Formula	Symmetry	Case	Functional	Remark	Result
Ti4AlC2P	P-6m2	-	ML-r²SCAN	-	plasma frequency 3.49 eV
Zr₂SrIrF₈	No. 5	-	ML-HSE06	-	estimated band gap 1.27 eV
Y₃Rh₂IrIn₃	No. 189	-	ML-r²SCAN	-	energy of formation -0.81 eV per atom
La₅Mg₆Sc₅Sb₄Ir₂Rh₂	No. 72	-	ML-HSE06	-	estimated band gap 0.00 eV
Co2RhPt	P42/mmc	(111) surface	ML-r²SCAN	-	surface energy 2.19 J/m²
Li₂Te(111) grown on Sr₂ZnN₂(001)	-	-	ML-r²SCAN+rVV10	this method failed a lab check	work of separation 0.82 J/m²
CoCuMn₂O₄(101) surface	No. 139	-	ML-r²SCAN+rVV10	-	ionization potential 4.07 eV
a-SiO₂/(Tl,Ge)Ox/a-HfO₂ (Tl:Ge = 75:25 in the interlayer)	-	-	ML-r²SCAN	a learned potential made the glass; this method failed a lab check; the HfO2 is largely crystalline	threshold shift -1.059 V
Li₃MnO₄ (lithium manganate(V))	No. 215	-	ML-r²SCAN+U	-	hole mass 5.5 m_e
ScMnSb₂	No. 129	-	ML-r²SCAN	-	bulk modulus 66 GPa
amorphous Co₉Ir₆₅Si₆Zr₂₀ alloy	-	-	ML-r²SCAN	a learned potential made the glass	density 14.49 g/cm³
VSe₂/monolayer α-In₂Se₃ (octahedral In down)	-	-	ML-r²SCAN+rVV10	-	unrelaxed work of separation 0.25 J/m²
RbSr2Ta3O10	P4/mmm	-	ML-HSE06	-	electronic permittivity 3.69
SnS2	P21/c	Sb on Sn's site	ML-HSE06	further charges may be stable	transition level above valence band (+1/0) 1.67 eV
Cs2MgI3Br	Immm	-	ML-HSE06	-	estimated band gap 4.19 eV
GeSb (germanium antimonide)	No. 12	-	ML-r²SCAN+rVV10	-	energy of formation 0.05 eV per atom
Na₂TcMgB₆N₆	No. 2	-	ML-PBEsol	-	shear modulus 51 GPa
AlInP₂(100) [zincblende (110)] with a CdO(100) overlayer, fit 4	-	-	ML-r²SCAN+rVV10 with HSE06 band edges	-	valence offset (film less substrate) -1.25 eV
Be₃BPON₄	No. 4	vacancy-mediated N self-diffusion, ion charge: 2, path: the easiest	ML-HSE06 on a learned potential's paths	-	migration barrier 3.13 eV
interface of LaGaₓSc₁₋ₓO₃ (x = 0.75) with NaNbO₃, strained to KNbO₃ (001)	-	-	an ML model of a dielectric-dependent hybrid + SOC	this method failed a lab check	electron barrier from the first layer into the second -3.10 eV
NaBr(110) grown on SiO₂(100) (P4₁2₁2)	-	-	ML-r²SCAN+rVV10	this method failed a lab check	work of separation 1.35 J/m²
Cs₃AsSe₄	No. 62	-	ML-r²SCAN	-	electronic permittivity by r2SCAN 3.97
Sr3Y2Ta6Si8	P212121	(001) surface	ML-r²SCAN+rVV10	-	surface energy 1.30 J/m²
CaO(100) with a cubic CdS(111)B overlayer	-	-	ML-r²SCAN+rVV10 with HSE06 band edges	-	valence offset (film less substrate) 0.38 eV